Machine-learning estimates, not calculations

Q: What does ML-predicted r2SCAN+rVV10 give for the hexagonal boron nitride (0001)/BaAgP(0001) interface?
A: The work of separation is 0.38 J/m².

Q: What does ML-predicted r2SCAN+rVV10 give for the boron(101̄1)/silica(101) (I4̄2d) interface?
A: The work of separation is 3.18 J/m².

Q: What does ML-predicted r2SCAN+rVV10 give for Cmcm ZrSi2(021) on Pnma BaBr2(100) (remark: this method failed a lab check: work of separation)?
A: The work of separation is 0.35 J/m².

Task: estimate the ML-predicted r2SCAN+rVV10 result for the silica(001) (P4₁2₁2)/indium sulfide (001) interface.
Answer: work of separation 1.01 J/m²

Q: What does ML-predicted r2SCAN+rVV10 give for P6/mmm TaB2(10-12) on I4/mmm HfH2(101)?
A: The work of separation is 3.02 J/m².

Task: estimate the ML-predicted r2SCAN+rVV10 result for Zr(0001) on MoSi2(110) (molybdenum disilicide structure) (remark: this method has passed no lab check, and failed one on pairs that react).
Answer: work of separation 3.99 J/m²

Q: What does ML-predicted r2SCAN+rVV10 give for Cmcm Hf3AlN(010) on Fddd TiSi2(010)?
A: The work of separation is 3.79 J/m².

Task: estimate the ML-predicted r2SCAN+rVV10 result for the Ta₂Ni(110)/zirconium(0001) interface.
Answer: work of separation 4.58 J/m²

Task: estimate the ML-predicted r2SCAN+rVV10 result for the Pt₂Ge(101̄1)/silver(111) interface.
Answer: work of separation 2.34 J/m²

Task: estimate the ML-predicted r2SCAN+rVV10 result for the Ru₂B₃(101̄2)/hexagonal cobalt(101̄1) interface.
Answer: work of separation 4.36 J/m²

Task: estimate the ML-predicted r2SCAN+rVV10 result for R-3m As(0001) on P63mc ZnS(0001)A (remark: this method failed a lab check: work of separation).
Answer: work of separation 0.3 J/m²

Task: estimate the ML-predicted r2SCAN+rVV10 result for Fm-3m Ag(100) on I-42m Cu2CdSiTe4(103) (remark: this method failed a lab check: work of separation).
Answer: work of separation 1.01 J/m²

Q: What does ML-predicted r2SCAN+rVV10 give for the platinum(100)/gold(110) interface?
A: The work of separation is 3.3 J/m².

Task: estimate the ML-predicted r2SCAN+rVV10 result for the LaMg₃(110)/cesium hydride (110) interface (remark: this method failed a lab check: work of separation).
Answer: work of separation 0.62 J/m²

Q: What does ML-predicted r2SCAN+rVV10 give for the magnesium aluminate (100)/zinc selenide (100) interface?
A: The work of separation is 1.81 J/m².

Q: What does ML-predicted r2SCAN+rVV10 give for the osmium(0001)/RbSmO₂(101̄4) interface (remark: this method failed a lab check: work of separation)?
A: The work of separation is 1.21 J/m².

Task: estimate the ML-predicted r2SCAN+rVV10 result for the dititanium nitride (110)/silicon carbide (110) (F4̄3m) interface (remark: this method failed a lab check: work of separation).
Answer: work of separation 4.14 J/m²

Q: What does ML-predicted r2SCAN+rVV10 give for the magnesium(101̄0)/lanthanum oxytelluride (103) interface (remark: this method failed a lab check: work of separation)?
A: The work of separation is 0.76 J/m².

Q: What does ML-predicted r2SCAN+rVV10 give for the NbRh₃(100)/SnF₃(100) interface (remark: this method failed a lab check: work of separation)?
A: The work of separation is 1.29 J/m².

Task: estimate the ML-predicted r2SCAN+rVV10 result for the cubic gallium nitride (111)A/zirconium disulfide (0001) interface.
Answer: work of separation 1.27 J/m²

Task: estimate the ML-predicted r2SCAN+rVV10 result for the tungsten mononitride (0001)/Pd₅B₂(100) interface.
Answer: work of separation 4.78 J/m²

Q: What does ML-predicted r2SCAN+rVV10 give for Pnnm CuSe2(101) on Fm-3m Ag(100)?
A: The work of separation is 1.31 J/m².

Task: estimate the ML-predicted r2SCAN+rVV10 result for the zirconium disilicide (010)/calcium fluoride (110) interface (remark: this method failed a lab check: work of separation).
Answer: work of separation 1.34 J/m²

Q: What does ML-predicted r2SCAN+rVV10 give for P4/mmm NbRu(110) on P42/mnm ZnF2(100) (remark: this method failed a lab check: work of separation)?
A: The work of separation is 1.88 J/m².

Task: estimate the ML-predicted r2SCAN+rVV10 result for the tantalum arsenide (101)/gallium antimonide (110) interface (remark: this method failed a lab check: work of separation).
Answer: work of separation 1.67 J/m²

Task: estimate the ML-predicted r2SCAN+rVV10 result for the ceria(111)/aluminum tantalate (010) interface.
Answer: work of separation 1.13 J/m²

Task: estimate the ML-predicted r2SCAN+rVV10 result for the tantalum(111)/NbRh₃(111) interface.
Answer: work of separation 4.69 J/m²

Task: estimate the ML-predicted r2SCAN+rVV10 result for the lithium bromide (110)/silicon disulfide (100) interface.
Answer: work of separation 0.14 J/m²

Task: estimate the ML-predicted r2SCAN+rVV10 result for the zirconium monotelluride (101̄1)/lanthanum fluoride selenide (0001) interface (remark: this method failed a lab check: work of separation).
Answer: work of separation 1.13 J/m²

Q: What does ML-predicted r2SCAN+rVV10 give for the nickel(110)/diiron boride (001) interface?
A: The work of separation is 4.56 J/m².

Task: estimate the ML-predicted r2SCAN+rVV10 result for the lutetium titanate (110)/cesium hexachloroplatinate (110) interface.
Answer: work of separation 0.37 J/m²

Q: What does ML-predicted r2SCAN+rVV10 give for Fm-3m LaH2(111) on Pm-3n V3Ge(100)?
A: The work of separation is 2.22 J/m².